- Y6MnPd5 in Cmmm, neutral Y vacancy, Y-rich: ML-GGA-PBEsol defect formation enthalpy ΔHf 2.22 eV
- Ca2NdSbO6 in P21/c, neutral O vacancy, O-rich: ML-r²SCAN defect formation enthalpy ΔHf 4.61 eV
- CsCeP4O12 in P2_1, monoclinic, neutral missing Cs atom, Cs-rich: ML-r²SCAN defect formation enthalpy ΔHf 3.98 eV
- X1-Gd2SiO5, neutral missing O atom, O-rich: ML-r²SCAN defect formation enthalpy ΔHf 5.82 eV
- NbZr24O47 in P1, neutral O vacancy, O-rich: ML-GGA-PBEsol defect formation enthalpy ΔHf 5.61 eV
- HgMnTe2 in P-4m2, tetragonal, neutral missing Te atom, Te-rich: ML-r2SCAN+rVV10 defect formation enthalpy ΔHf 2.07 eV
- Hf12ScN7 in R-3, rhombohedral, neutral missing N atom, N-rich: ML-r²SCAN defect formation enthalpy ΔHf 3.72 eV
- YGe2 in I4_1/amd, tetragonal, neutral missing Ge atom, Ge-rich: ML-r²SCAN defect formation enthalpy ΔHf -0.11 eV
- AlHg2PO5 in Imma, orthorhombic, neutral missing P atom, P-rich: ML-r²SCAN defect formation enthalpy ΔHf 11.57 eV
- LuHf3C4 in Cmmm, neutral C vacancy, C-rich: ML-r²SCAN defect formation enthalpy ΔHf 0.21 eV
- YAgAs2 in Pnma, neutral Ag vacancy, Ag-rich: ML-r²SCAN defect formation enthalpy ΔHf 0.47 eV
- TlMg5Zn2AlSe8 in P2/m, monoclinic, neutral missing Zn atom, Zn-rich: ML-r²SCAN defect formation enthalpy ΔHf 0.26 eV
- Sn2S in Cmcm, orthorhombic, neutral missing Sn atom, Sn-rich: ML-r2SCAN+rVV10 defect formation enthalpy ΔHf 0.58 eV
- Sc5Ge3 in I4/mcm, tetragonal, neutral missing Ge atom, Ge-rich: ML-r²SCAN defect formation enthalpy ΔHf 3.17 eV
- Mg(ClO4)2 in P2_1/c, monoclinic, neutral missing O atom, O-rich: ML-HSE defect formation enthalpy ΔHf 1.16 eV
- HfIr2Al3 in Pmc2_1, orthorhombic, neutral missing Hf atom, Hf-rich: ML-r²SCAN defect formation enthalpy ΔHf 3.17 eV
- ordered K2Zn3Te2.5S1.5 in P2_1/c, monoclinic, neutral missing Zn atom, Zn-rich: ML-r²SCAN defect formation enthalpy ΔHf 2.14 eV
- NaHf3P4 in Pmn2_1, orthorhombic, neutral missing P atom, P-rich: ML-r²SCAN defect formation enthalpy ΔHf 3.36 eV
- La3Zn2 in I4/mmm, tetragonal, neutral missing La atom, La-rich: ML-r²SCAN defect formation enthalpy ΔHf 1.56 eV
- ordered TmGe0.5Si0.5 in Amm2, orthorhombic, neutral missing Si atom, Si-rich: ML-r²SCAN defect formation enthalpy ΔHf 2.33 eV
- MoI4 in I4_1/amd, tetragonal, neutral missing Mo atom, Mo-rich: ML-r2SCAN+rVV10 defect formation enthalpy ΔHf 2.66 eV
- In3Tm5O12 in Ia-3d, cubic, neutral missing Tm atom, Tm-rich: ML-r²SCAN defect formation enthalpy ΔHf 13.52 eV
- InGe4Te5 in Immm, orthorhombic, neutral missing In atom, In-rich: ML-r2SCAN+rVV10 defect formation enthalpy ΔHf 0.13 eV
- LaSc3Te6 in P2_1/m, monoclinic, neutral missing Sc atom, Sc-rich: ML-r²SCAN defect formation enthalpy ΔHf 4.47 eV